Estimates, from a fitted model

# ML-estimated volume per atom [Å³]; ML-estimated room-temperature thermal conductivity [W/m·K]; ML-estimated Debye characteristic temperature [kelvin]
Y3RuO7: 12.7 2.3 493
TmInRh0.24Ni3.76: 14.5 14 315
NaMo2As3O13: 13.7 2.3 367
Rb3ScBr6: 37 0.66 139
KAuSe2O8: 15.0 2.3 232
Cs2Te2S3O16: 16.0 1.6 253
VCrAg3TlSe6: 23 0.37 161
VGa2Ag9B8O22: 11.6 1.3 324
DySiI: 27 13 186
NaZrAsO4: 14.2 1.8 383
MnAl2Br8: 32 0.79 133
Co2H11C3N6: 9.3 2.5 357
Gd3ScO6: 14.6 4.5 415
CuH2Pb2I2BrTe2: 28 0.48 129